Machine-learning estimates (not calculations)

We ran ML-PBEsol on Sr6GeAsN2 in Pmn21 and found that its bulk modulus is 44.6 GPa.
We ran ML-r²SCAN on Al<sub>5</sub>CuRu<sub>4</sub> in No. 123 and found that its formation energy is -0.61 eV per atom.
We ran ML-r2SCAN, without spin-orbit coupling, over all directions on YLu<sub>15</sub>As<sub>2</sub>O<sub>28</sub> in No. 6 and found that its electron effective mass is 1.86 electron masses.
When Pt migration by the interstitial mechanism in PtBBa2 in R-3m (charge: 1, path: the easiest) is calculated with ML-HSE06 on a learned potential's paths, the migration barrier is 0.57 eV.
When LiSb<sub>3</sub>Te<sub>2</sub> in No. 164 is calculated with ML-PBEsol, the formation energy is -0.26 eV per atom.
We ran ML-r²SCAN on HfAl in No. 221 and found that its phonon-limited resistivity at 300 K is 20.8 μΩ cm.
We ran ML-r²SCAN on Pd<sub>2</sub>Si on an InGaP<sub>2</sub>(001) substrate and found that its interface energy is 0.91 J/m².
When a neutral Zn vacancy in CaZn7O8 in Cm (Zn-rich) is calculated with ML-r²SCAN, the formation energy is 5.97 eV.
We ran ML-HSE06 on a learned potential's paths on interstitial H diffusion in C<sub>13</sub>H<sub>12</sub>O<sub>2</sub>S<sub>2</sub> in No. 2 (ion charge: 2, path: the easiest) and found that its migration barrier is 0.56 eV.
When Mg<sub>3</sub>Be/a-ZrO<sub>2</sub> is calculated with ML-r²SCAN (remark: a learned potential made the glass), the unrelaxed work of separation is 2.13 J/m².
When Ba6InN in Imma is calculated with ML-PBEsol, the phonon-limited resistivity at 300 K is 144 μΩ cm.
When In<sub>4</sub>Ni<sub>8</sub>SbPPd<sub>8</sub> (01-12) in No. 166 is calculated with an ML model of the study of adsorption in HSE06 (starting from r2SCAN's structures), the adsorption energy of O by HSE06 is 0.77 eV.
We ran ML-r2SCAN+U on AcNiF<sub>5</sub> in No. 15 and found that its formation energy is -3.49 eV per atom.
We ran ML-HSE06 on the point defect S<sub>Mg</sub> in Mg<sub>3</sub>BeS<sub>4</sub> in No. 215 (remark: further charges may be stable) and found that its transition level above valence band (+1/0) is 1.19 eV.
We ran ML-r2SCAN+U+rVV10 and HSE06 on Mn3CeSe4 in P-43m, cubic and found that its static dielectric constant is 9.3.
When KCr3P7O22 in P21/c is calculated with ML-r2SCAN+U, the formation energy is -2.48 eV per atom.